Approximate values: calculated results with some random noise added.

As for Pt migration by the vacancy mechanism in Cu (Fm-3m, fcc, on Cu's site, paired with a vacancy of Cu), the highest transition-state energy among solute hops with approximate r2SCAN comes out at about 1.11 eV.
The table lists the approximate r2SCAN highest transition-state energy among solute hops for diffusion of Ni-site Cr via Ni vacancies in orthorhombic nickel monosilicide as 1.28 eV.
The highest transition-state energy among solute hops obtained with approximate HSE06 for diffusion of Al-site Si via Al vacancies in corundum alumina (doubly negative) is 2.2 eV.
Estimated highest transition-state energy among solute hops for F migration by the vacancy mechanism in BN (F-43m, zinc-blende, on N's site, paired with a vacancy of N, charge +3) (remark: The guest and the vacancy have formal charges of one sign, so they may repel, and be kept together only by the definition) (approximate HSE06): about 4.5 eV.
Next is Al migration by the vacancy mechanism in Ti (P63/mmc, hcp, on Ti's site, paired with a vacancy of Ti), where approximate r2SCAN puts the highest transition-state energy among solute hops at 0.38 eV.
This section concerns diffusion of Si-site B via Si vacancies in orthorhombic nickel monosilicide, whose highest transition-state energy among solute hops in approximate r2SCAN is 0.32 eV.
Going by approximate r2SCAN, the highest transition-state energy among solute hops for Ru migration by the vacancy mechanism in Au (Fm-3m, fcc, on Au's site, paired with a vacancy of Au) should be 1.28 eV.
The approximate r2SCAN number for the highest transition-state energy among solute hops of diffusion of O-site S via O vacancies in tetragonal tin monoxide (doubly positive) is 0.3 eV.
For reference, the approximate r2SCAN highest transition-state energy among solute hops for diffusion of Ni-site Ge via Ni vacancies in fluorite-type nickel disilicide (remark: In r2SCAN the search met a form with two or more host atoms on other elements' sites, 3.1 eV under the path's top) is 1.2 eV.
Method: approximate HSE06; property: highest transition-state energy among solute hops; structure: diffusion of Hf-site Al via Hf vacancies in polar orthorhombic hafnium oxide (net charge -5) (remark: The guest and the vacancy have formal charges of one sign, so they may repel, and be kept together only by the definition); value: about 1.44 eV.
Approximate r2SCAN predicts the highest transition-state energy among solute hops for diffusion of O-site N via O vacancies in monoclinic zirconia (singly positive) to be about 2.00 eV.
Within approximate r2SCAN, the highest transition-state energy among solute hops for diffusion of Au-site Pd via Au vacancies in fcc gold comes to 1.23 eV.
